Surrogate-model predictions

Crystal  Functional  Remark  Result
P63/m Nb3Se4(10-10)/Pnma Ca2SiO4(100) interface  estimated r²SCAN+rVV10  this method failed a lab check: work of separation  separation work 1.1 J m⁻²
P-3m1 BaMg2As2(0001)/Pm-3m TlCl(100) interface  estimated r²SCAN+rVV10  -  separation work 0.41 J m⁻²
Immm Ti3B4(001)/I41/amd Zr9S2(001) interface  estimated r²SCAN+rVV10  -  separation work 3.36 J m⁻²
C2/m CuAl(11-2)/Im-3m Fe(100) interface  estimated r²SCAN+rVV10  -  separation work 3.68 J m⁻²
Zr-terminated SrZrO3(101) (orthorhombic perovskite type)/Mo(110) interface  estimated r²SCAN+rVV10  this method failed a lab check: a work of adhesion's change between two substrates  ideal work of separation (W_sep) 1.73 J m⁻²
Fm-3m Co2MnSn(100)/P63/mmc Cr2AlC(10-10) interface  estimated r²SCAN+rVV10  -  separation work 3.36 J m⁻²
P63/mmc LaSeF(0001)/Fm-3m Cs2TeCl6(111) interface  estimated r²SCAN+rVV10  -  separation work 0.31 J m⁻²
P6422 TaSi2(10-10)/I41md NbP(001) interface  estimated r²SCAN+rVV10  -  separation work 4.21 J m⁻²
P63/mmc Re(10-10)/Fm-3m KH(100) interface  estimated r²SCAN+rVV10  this method failed a lab check: work of separation  separation work 1.19 J m⁻²
Fm-3m YSe(100)/P-4m2 InGaAs2(100) [zincblende (110)] interface  estimated r²SCAN+rVV10  this method failed a lab check: work of separation  separation work 1.12 J m⁻²
I-42d SiO2(001)/Pnnm RuSb2(101) interface  estimated r²SCAN+rVV10  -  separation work 1.46 J m⁻²
Im-3m Ta(110)/R-3m NaTmS2(10-14) interface  estimated r²SCAN+rVV10  this method failed a lab check: work of separation  separation work 1.85 J m⁻²
R-3c Al2O3(0001)/P4/nmm LaCuOSe(101) interface  estimated r²SCAN+rVV10  -  separation work 1.78 J m⁻²
Im-3m Na(100) on P63/mmc RhTe(10-10)  estimated r²SCAN+rVV10  -  separation work 1.24 J m⁻²
F-43m GaSb(100) on P4/nmm CaHBr(001)  estimated r²SCAN+rVV10  -  separation work 0.16 J m⁻²
Fm-3m Pt(100)/I-42d AgAlS2(101) interface  estimated r²SCAN+rVV10  this method failed a lab check: work of separation  separation work 2.12 J m⁻²